Estimates for ideal, clean interfaces

- interface between cobalt aluminide (110) and PtCoO2(01−12): surrogate r²SCAN+rVV10 (remark: this method has passed no lab check, and failed one on pairs that react) interfacial cleavage energy 2.89 J/m^2
- R-3 barium hexafluorostannate (01-12)/R-3 antimony triiodide (10-11): surrogate r²SCAN+rVV10 work of separation (WoS) 0.25 J/m^2